Estimates, from a fitted model

Each compound, then its ML-estimated atomic volume Ω [Å³]
COF₂ 13.2
Cu₂HgSnTe₃.₄Se₀.₆ 28
GaCoDy₃O₇ 12.6
FeTm₃N 19.6
Ho₃KBr₉ 33
H₁₂BrNOF₅ 9.8
Co₁.₁₉Fe₁.₈₁O₄ 10.4
Ce₀.₉Dy₀.₁ 33
SmCsSiSe₄ 31
TiH7C6F4Ru 11.1
Tl₄Nb₂O₁₁ 13.0
MnInSm₂O₆ 12.5
PrFeSeBr10 34
NiCdPt₁.₆Pd₀.₄ 14.9
Cr₂K₂TeI₂O₁₄ (Pbcn) 15.6
YMgP₂Au 20
MgSrSb₂ 30
V₂MgS₄O₈F₁₂ 13.8
Cs₄SiP₄S₁₂ 29
Yb₂NiIn₈ 23
CoMgAsHO₅ 10.8
NaAg13 (Fm-3c) 17.8
V₄Ba₃B₂O₁₆ 14.2
TbGeSe (Pnma) 23